Q: What does ML-r2SCAN+rVV10 give for TeC (P212121)?
A: The ρ is 4.89 g cm⁻³.

Task: estimate the ML-r2SCAN+U result for Ti2VO5 (Cc).
Answer: ρ 4.33 g cm⁻³